Estimates from a network trained on simulations for possibly hypothetical materials:

- Fe<sub>8</sub>LiNiSnV<sub>6</sub> in #187, (10-11) surface: ML-r²SCAN surface energy σ 2.13 J/m²
- AuMgO<sub>3</sub>Y in #143, (11-22) surface: ML-r²SCAN ionization potential (IP) 4.69 eV
- ML GaTe contacted by AuAl<sub>2</sub>(111): ML-r2SCAN+rVV10 work of adhesion W<sub>adh</sub> for rigid separation 0.44 J/m²
- amorphous C<sub>56</sub>H<sub>8</sub>N<sub>19</sub>Si<sub>17</sub> (2.891 g/cm3): ML-r2SCAN+rVV10 (remark: a learned potential made the glass) E 325 GPa